ML-r2SCAN+U predicts that BaCdF₅ (P2₁2₁2₁, #19) (remark: without LO-TO splitting) has a highest Γ-point phonon frequency of 469 1/cm.